Output of a DFT surrogate for materials that may not exist (not calculations):

When Ti3Nb10Tc2O15 (Pnn2) is calculated with ML-HSE, the estimated bandgap energy is 0.04 eV.